Machine-learning estimates for real and hypothetical materials (not first-principles results).

ML-r2SCAN meta-GGA predicts that AlOF (space group Pbca) has a tensile modulus of 216 GPa.
ML-r2SCAN meta-GGA gives Ca2Bi3CrS8 (space group R-3m) a tensile modulus of 35.4 GPa.
ML-r2SCAN+rVV10 gives NaCeMg$_4$Al$_2$Te$_8$ (space group P$\bar{4}$2m) a tensile modulus of 38.0 GPa.
ML-r2SCAN+rVV10 predicts that KNi$_4$Sc$_{16}$Ge$_4$As$_{16}$ (space group P2/m) has a tensile modulus of 91 GPa.
ML-r2SCAN meta-GGA gives NpCu$_2$Sb$_3$S$_5$ (space group I4$_1$22) a tensile modulus of 55 GPa.
ML-r2SCAN meta-GGA predicts that Nb4Sc3Zn (space group Pmmm) has a tensile modulus of 94 GPa.
ML-r2SCAN meta-GGA predicts that LiCoReZn (space group F$\bar{4}$3m) has a tensile modulus of 185 GPa.
ML-r2SCAN meta-GGA predicts that ScBe$_2$C$_2$ (space group P$\bar{3}$m1) has a tensile modulus of 339 GPa.